Values estimated by a neural network for materials that may not exist:

Formula	Symmetry	Case	Method	Remark	Result
YNbO4	C2/c	Cr on Nb's site, in the growth that favours it most	ML-r2SCAN with HSE06 band edges	further charges may be stable	defect formation energy of the +1 charge state for EF at the valence band edge -1.73 eV
barium sulfide BaS₂	C2/m, #12	-	ML-HSE06	-	refraction index 2.08